lead yttrium nitride (PbY₃N₂) (P6₃/mmc), (10-10) surface plane
functional: ML-r²SCAN
adsorption energy of H by r2SCAN: -0.56 eV